Hg<sub>0.5</sub>Mg<sub>0.5</sub>S/InAs<sub>0.125</sub>P<sub>0.875</sub> heterojunction, strained to InP (001)
functional: ML-HSE06+SOC
remark: this method failed a lab check
hole barrier from the first layer into the second: -0.9 eV

Hg<sub>0.5</sub>Cd<sub>0.5</sub>Te/Hg<sub>0.375</sub>Cd<sub>0.625</sub>S<sub>0.3125</sub>Te<sub>0.6875</sub> heterojunction, strained to CdTe (110)
functional: ML-HSE06+SOC
remark: this method failed a lab check
hole barrier from the first layer into the second: 0.2 eV

In<sub>0.5</sub>Ga<sub>0.5</sub>As<sub>0.9375</sub>Sb<sub>0.0625</sub>/Zn<sub>0.1875</sub>Mg<sub>0.8125</sub>S heterojunction, strained to GaAs (001)
functional: ML-HSE06+SOC
remark: this method failed a lab check
hole barrier from the first layer into the second: 2.5 eV

Al0.6875Ga0.3125As/Al0.625Ga0.375As0.5P0.5 on GaP(110)
functional: ML-HSE06+SOC
remark: this method failed a lab check
hole barrier from the first layer into the second: 0.3 eV

In<sub>0.75</sub>Al<sub>0.125</sub>Ga<sub>0.125</sub>As/In<sub>0.875</sub>Ga<sub>0.125</sub>P heterojunction, strained to In<sub>0.625</sub>Al<sub>0.375</sub>As (001)
functional: ML-HSE06+SOC
remark: this method failed a lab check
hole barrier from the first layer into the second: 0.3 eV

In0.5Ga0.5P/Al0.875Ga0.125As0.9375Sb0.0625 on Ge(001)
functional: ML-HSE06+SOC
remark: this method failed a lab check
hole barrier from the first layer into the second: -0.1 eV

Al<sub>0.875</sub>Ga<sub>0.125</sub>As/GaAs<sub>0.8125</sub>P<sub>0.1875</sub> heterojunction, strained to GaAs (110)
functional: ML-HSE06+SOC
remark: this method failed a lab check
hole barrier from the first layer into the second: -0.4 eV

In0.125Ga0.875P/GaAs0.5625P0.4375 on In0.1875Al0.8125P(001)
functional: ML-HSE06+SOC
remark: this method failed a lab check
hole barrier from the first layer into the second: -0.3 eV

Ge/GaAs<sub>0.6875</sub>Sb<sub>0.3125</sub> heterojunction, strained to InP (001)
functional: ML-HSE06+SOC
remark: this method failed a lab check
hole barrier from the first layer into the second: 0.3 eV

CdSe/Zn<sub>0.0625</sub>Cd<sub>0.9375</sub>Se heterojunction, strained to GaSb (001)
functional: ML-HSE06+SOC
remark: this method failed a lab check
hole barrier from the first layer into the second: 0.0 eV

AlP/ZnS<sub>0.625</sub>Se<sub>0.125</sub>Te<sub>0.25</sub> heterojunction, strained to GaAs (001)
functional: ML-HSE06+SOC
remark: this method failed a lab check
hole barrier from the first layer into the second: -0.2 eV

GaAs<sub>0.6875</sub>Sb<sub>0.3125</sub>/ZnS<sub>0.5625</sub>Te<sub>0.4375</sub> heterojunction, strained to ZnSe<sub>0.5</sub>Te<sub>0.5</sub> (001)
functional: ML-HSE06+SOC
remark: this method failed a lab check
hole barrier from the first layer into the second: 0.8 eV

In<sub>0.1875</sub>Al<sub>0.0625</sub>Ga<sub>0.75</sub>As/GaP heterojunction, strained to GaAs (001)
functional: ML-HSE06+SOC
remark: this method failed a lab check
hole barrier from the first layer into the second: 0.3 eV

In<sub>0.1875</sub>Ga<sub>0.8125</sub>As/In<sub>0.125</sub>Ga<sub>0.875</sub>P heterojunction, strained to GaAs (001)
functional: ML-HSE06+SOC
remark: this method failed a lab check
hole barrier from the first layer into the second: 0.4 eV

Ge/AlAs<sub>0.3125</sub>Sb<sub>0.6875</sub> heterojunction, strained to InP (001)
functional: ML-HSE06+SOC
remark: this method failed a lab check
hole barrier from the first layer into the second: 0.6 eV

AlAs/In<sub>0.3125</sub>Al<sub>0.6875</sub>P heterojunction, strained to Ge (001)
functional: ML-HSE06+SOC
remark: this method failed a lab check
hole barrier from the first layer into the second: 0.2 eV